# Learned estimates of DFT results for real and hypothetical materials

ML-DD-RSH-CAM run on SiSbAs in Pbam, As vacancy (V(As)) (remark: further charges may be stable) finished: transition level above valence band (+1/0) = 0.27 eV
ML-r2SCAN+rVV10 with HSE06 band edges run on AgFrZnSnTe4 in I-4, Sr-for-Ag substitution (Sr(Ag)) (remark: further charges may be stable) finished: transition level above valence band (+1/0) = 0.99 eV
ML-r2SCAN with HSE06 band edges run on SrMoN3 in P1, As on N's site (remark: further charges may be stable) finished: transition level above valence band (+1/0) = 0.60 eV
ML-DFT-HSE06 run on Mg2BrCl3 in R-3m, S-for-Cl substitution (S(Cl)) (remark: further charges may be stable) finished: transition level above valence band (+1/0) = 1.31 eV
ML-DFT-HSE06 run on HfSnO4 in I41/a, O vacancy (remark: further charges may be stable) finished: transition level above valence band (+1/0) = 2.84 eV
ML-r2SCAN with HSE06 band edges run on Zn4P6N12S in I-43m, N interstitial (N(i)) (remark: further charges may be stable) finished: transition level above valence band (+1/0) = 1.82 eV
ML-DFT-HSE06 run on K2PbCr2O8 in R-3m, K on Pb's site (remark: further charges may be stable) finished: transition level above valence band (+1/0) = 0.59 eV
ML-r2SCAN with HSE06 band edges run on SrMg2N2 in P-3m1, Al-for-Mg substitution (Al(Mg)) (remark: further charges may be stable) finished: transition level above valence band (+1/0) = 2.93 eV